Surrogate-model predictions for known or invented materials (not calculations)

ML-DFT (r2SCAN) run on Y2CrO4(SiO4) [I-4m2], temperature: 300 finished: isotopically pure average lattice thermal conductivity at 300 K (r2SCAN, BTE) = 7.4 W/(m K)
ML-DFT (r2SCAN) run on YbMn6Sn2Bi2Pd13 [Cm, #8] finished: ΔE_f = -0.47 eV atom⁻¹